Calculated results with some random noise added

When Al on Si's site next to As on Si's site in alpha-quartz SiO2 (space group P3221) is calculated with approximate HSE06, the pair binding energy (Al_Si (q = 0) + As_Si (q = +1) -> (Al_Si–As_Si) (q = +1), positive = bound) is 0.57 eV.

When a complex of a tantalum dopant on a hafnium site and an aluminum dopant on a hafnium site (TaHf–AlHf) in ferroelectric orthorhombic hafnium oxide is calculated with approximate HSE06 (remark: some electrons of Al_Hf–Ta_Hf(-8) may be the host's own; Al_Hf–Ta_Hf(-8) may not be converged; some electrons of Ta_Hf(-5) may be the host's own; Ta_Hf(-5) may not be converged), the pair binding energy (Fermi level at the conduction band minimum, positive = bound) is 0.3 eV.